Surrogate-model predictions for real and hypothetical materials (not first-principles results).

compound & symmetry & case & method & remark & result \\
\hline
La$_{8}$Cu$_{2}$Rh & C2/m & - & ML-r2SCAN meta-GGA & - & bulk modulus 33.8 GPa \\
P63/mmc Ru(0001) on Pnma Sb2S3(101) & - & - & ML-r2SCAN+rVV10 & this method failed a lab check & work of separation 2.35 J/m² \\
KLa$_{2}$AlSe$_{5}$(101) surface & I4/mcm & from the bulk band edges & ML-r2SCAN meta-GGA & - & ionization potential 5.15 eV \\
BaRu$_{2}$Ga$_{2}$B & P4/mmm & - & ML-r2SCAN meta-GGA & - & shear modulus 75 GPa \\
LuK3P2 & Ibam, #72 & - & ML-HSE06 hybrid DFT & - & estimated band gap 1.83 eV \\
SrSiN$_{2}$ & P2$_{1}$/c & point defect $\mathrm{Fe_{Sr}}$ & ML-r2SCAN with HSE06 band edges & further charges may be stable & transition level above valence band (+1/0) 0.51 eV \\
La2Ir2PdNb4 & P-4m2 & - & ML-HSE06 hybrid DFT & - & estimated band gap 0.00 eV \\
GaSb/Hg$_{0.1875}$Zn$_{0.5625}$Mg$_{0.25}$Se interface, strained to Zn$_{0.375}$Cd$_{0.625}$Se (001) & - & - & ML-HSE06+SOC & this method failed a lab check & hole barrier from the first layer into the second 1.61 eV \\
Ba3Sc2P4 & Pnnm & (031) surface & ML-r2SCAN+rVV10 & - & ionization potential 3.19 eV \\
YAlRh$_{4}$In$_{2}$ & P4/mmm & - & ML-r2SCAN meta-GGA & - & plasma frequency 3.45 eV \\
InAs0.375P0.625/In0.75Al0.25Sb on InSb(110) & - & - & ML-HSE06+SOC & this method failed a lab check & electron barrier from the first layer into the second 1.00 eV \\
W$_{2}$NiRh$_{3}$ & Pma2 & neutral point defect $\mathrm{V_{Ni}}$, Ni-rich & ML-r2SCAN meta-GGA & - & formation energy 2.19 eV \\
K$_{3}$Y$_{2}$ScS$_{6}$ & C2 & - & ML-r2SCAN meta-GGA & - & static dielectric constant 11.9 \\
La3Mg2Au3Sn & Amm2 & (120) surface & ML-r2SCAN meta-GGA & - & surface energy 0.95 J/m2 \\
TiSn$_{3}$O$_{8}$ & Immm & point defect $\mathrm{H_{i}}$ & ML-HSE06 hybrid DFT & further charges may be stable & transition level above valence band (+1/0) 3.08 eV \\
NbN(100)/single-layer PtS$_{2}$ junction & - & - & ML-r2SCAN+rVV10 with HSE06 band edges & this method failed a lab check & electron barrier 0.89 eV \\